Machine-learning estimates, not calculations

the cubic Cu(100)/rhombohedral CaSnO3(10-14) interface was studied in ML-estimated r2SCAN+rVV10 (remark: this method failed a lab check: work of separation), where its work of separation equals 1.24 J/m².